Surrogate-model predictions

## Pnma ZrGe(110) on P-421c Pd4Se(001)
ML-r2SCAN+rVV10 results
work per unit area to separate the interface into two free surfaces: 3.49 J/m^2

## ScGe (111) [Cmcm] covered by Cr (100) [Im-3m]
ML-r2SCAN+rVV10 results
work per unit area to separate the interface into two free surfaces: 2.24 J/m^2

## Fm-3m NiSi2(110) on Pnma CoB(210)
ML-r2SCAN+rVV10 results
work per unit area to separate the interface into two free surfaces: 3.45 J/m^2

## HfIr3 (111) [Pm-3m] covered by Be (0001) [P6_3/mmc]
ML-r2SCAN+rVV10 results
work per unit area to separate the interface into two free surfaces: 4.68 J/m^2

## GeS (001) [Pnma] covered by Zr2Se (110) [Pnnm]
ML-r2SCAN+rVV10 results
remark: this method failed a lab check: work of separation
work per unit area to separate the interface into two free surfaces: 2.62 J/m^2

## BaO (100) [Fm-3m] covered by MgSe2 (100) [Pa-3]
ML-r2SCAN+rVV10 results
work per unit area to separate the interface into two free surfaces: 0.45 J/m^2

## MoP (10-10) [P-6m2] covered by Lu (0001) [P6_3/mmc]
ML-r2SCAN+rVV10 results
work per unit area to separate the interface into two free surfaces: 4.21 J/m^2

## P6/mmm BaAg5(11-21) on P-421c Pd4Se(001)
ML-r2SCAN+rVV10 results
work per unit area to separate the interface into two free surfaces: 2.91 J/m^2

## P42/mnm TiO2(100) on P-3m1 Hf2N2S(01-11)
ML-r2SCAN+rVV10 results
work per unit area to separate the interface into two free surfaces: 0.93 J/m^2

## MgSiAs2 (100) [I-42d] covered by CaMg2N2 (0001) [P-3m1]
ML-r2SCAN+rVV10 results
work per unit area to separate the interface into two free surfaces: 1.53 J/m^2

## film of Ti (0001) on Nb-terminated NbB2 (0001) (aluminium diboride type)
ML-r2SCAN+rVV10 results
remark: this method has passed no lab check, and failed one on pairs that react
reversible work per unit area to separate the interface into two free surfaces: 4.87 J/m^2

## Pt2Si (101) [I4/mmm] covered by FePt (001) [P4/mmm]
ML-r2SCAN+rVV10 results
work per unit area to separate the interface into two free surfaces: 3.48 J/m^2

## Fd-3m PrPt2(111) on P63/mmc Pr(0001)
ML-r2SCAN+rVV10 results
work per unit area to separate the interface into two free surfaces: 2.6 J/m^2

## TiO2 (100) [P4_2/mnm] covered by CoGa3 (100) [P4_2/mnm]
ML-r2SCAN+rVV10 results
remark: this method failed a lab check: work of separation
work per unit area to separate the interface into two free surfaces: 0.99 J/m^2

## CaMoO4 (112) [I4_1/a] covered by TiSi (001) [Pnma]
ML-r2SCAN+rVV10 results
remark: this method failed a lab check: work of separation
work per unit area to separate the interface into two free surfaces: 1.26 J/m^2

## GaSe (0001) [P-6m2] covered by TaC (100) [Fm-3m]
ML-r2SCAN+rVV10 results
remark: this method failed a lab check: work of separation
work per unit area to separate the interface into two free surfaces: 0.59 J/m^2

## LaPt2 (110) [Fd-3m] covered by LaMg (100) [Pm-3m]
ML-r2SCAN+rVV10 results
work per unit area to separate the interface into two free surfaces: 3.01 J/m^2

## Ni3S2 (10-11) [R32] covered by ScSb (100) [Fm-3m]
ML-r2SCAN+rVV10 results
work per unit area to separate the interface into two free surfaces: 1.61 J/m^2

## Os (0001) [P6_3/mmc] covered by Mo2C (010) [Pbcn]
ML-r2SCAN+rVV10 results
work per unit area to separate the interface into two free surfaces: 5.37 J/m^2

## P4/mmm CoPt(101) on P63/mmc V2AlC(0001)
ML-r2SCAN+rVV10 results
work per unit area to separate the interface into two free surfaces: 5.21 J/m^2

## ZrO2 (100) [Pca2_1] covered by V2AlC (0001) [P6_3/mmc]
ML-r2SCAN+rVV10 results
remark: this method failed a lab check: work of separation
work per unit area to separate the interface into two free surfaces: 2.77 J/m^2

## ZnTe (110) [F-43m] covered by ZrTe (10-11) [P-6m2]
ML-r2SCAN+rVV10 results
remark: this method failed a lab check: work of separation
work per unit area to separate the interface into two free surfaces: 1.32 J/m^2

## IrO2 (101) [P4_2/mnm] covered by YbSi2 (11-20) [P6/mmm]
ML-r2SCAN+rVV10 results
work per unit area to separate the interface into two free surfaces: 3.24 J/m^2

## MgI2 (0001) [P-3m1] covered by Ag3PS4 (010) [Pmn2_1]
ML-r2SCAN+rVV10 results
work per unit area to separate the interface into two free surfaces: 0.23 J/m^2